# ML estimates for known or invented materials (not simulated directly)

According to ML-HSE06 with spin–orbit coupling, In0.25Al0.0625Ga0.6875Sb/In0.125Al0.875As0.375Sb0.625 on ZnTe(001) has an estimated first layer's gap of 0.497 eV.

According to ML-HSE06 with spin–orbit coupling, Al0.125Ga0.875As0.375P0.625/Al0.5625Ga0.4375As on GaAs(001) has an estimated first layer's gap of 1.73 eV.

At the ML-HSE06 with spin–orbit coupling level, a Mg0.125Cd0.125Zn0.75O/CdO heterostructure grown on GaN(0001) shows an estimated first layer's gap of 2.35 eV.

At the ML-HSE06 with spin–orbit coupling level, In0.6875Al0.125Ga0.1875As0.875Sb0.125/Zn0.75Mg0.25Te on Zn0.125Cd0.875Se(001) shows an estimated first layer's gap of 0.449 eV.

At the ML-HSE06 with spin–orbit coupling level, an Al0.5Ga0.5P0.5625Sb0.4375/Ge0.59375Si0.40625 heterostructure grown on Si0.25Ge0.75(001) shows an estimated first layer's gap of 1.26 eV.

According to ML-HSE06 with spin–orbit coupling, Al0.3125Ga0.6875Sb/Al0.5Ga0.5As0.5Sb0.5 on InAs0.5P0.5(001) has an estimated first layer's gap of 0.96 eV.

According to ML-HSE06 with spin–orbit coupling, an In0.25Ga0.75As0.6875Sb0.3125/InP heterostructure grown on Al0.625Ga0.375Sb(001) has an estimated first layer's gap of 0.187 eV.

At the ML-HSE06 with spin–orbit coupling level, a Ga0.8125Al0.1875N/In0.0625Al0.1875Ga0.75N heterostructure grown on Al0.4375Ga0.5625N(0001) shows an estimated first layer's gap of 3.65 eV.

At the ML-HSE06 with spin–orbit coupling level, an Al0.75In0.25N/Zn0.9375Cd0.0625O heterostructure grown on GaN(0001) shows an estimated first layer's gap of 3.36 eV.

At the ML-HSE06 with spin–orbit coupling level, an In0.0625Al0.0625Ga0.875P/GaP heterostructure grown on AlP(001) shows an estimated first layer's gap of 2.21 eV.

According to ML-HSE06 with spin–orbit coupling, an Al0.125Ga0.875As0.4375Sb0.5625/Al0.5625In0.4375As heterostructure grown on In0.375Ga0.625As(110) has an estimated first layer's gap of 0.87 eV.

According to ML-HSE06 with spin–orbit coupling, an AlAs/In0.125Ga0.875As0.625P0.375 heterostructure grown on GaAs0.1875P0.8125(001) has an estimated first layer's gap of 1.67 eV.

At the ML-HSE06 with spin–orbit coupling level, an AlSb0.8125As0.1875/Al0.75Ga0.25As0.5625Sb0.4375 heterostructure grown on InAs(110) shows an estimated first layer's gap of 1.49 eV.

According to ML-HSE06 with spin–orbit coupling, an Al0.875Ga0.125As0.0625Sb0.9375/CdTe0.3125S0.6875 heterostructure grown on MgTe(001) has an estimated first layer's gap of 1.02 eV.

According to ML-HSE06 with spin–orbit coupling, a Ga0.5625In0.4375As/In0.625Ga0.375As0.1875P0.8125 heterostructure grown on In0.375Al0.625As(001) has an estimated first layer's gap of 0.72 eV.

At the ML-HSE06 with spin–orbit coupling level, GaAs0.125P0.4375Sb0.4375/Si0.875Ge0.125 on Si0.25Ge0.75(001) shows an estimated first layer's gap of 1.15 eV.